MgMnGe<sub>2</sub>O<sub>6</sub> (#15) by ML-r²SCAN+U => E<sub>form</sub> -2.20 eV/atom